# Output of a DFT surrogate (not first-principles results)

Formula; Space group; Theory; μ_0M_s [T]
Ru4ZnTa3; P4/mmm; ML-DFT-r2SCAN; 0.04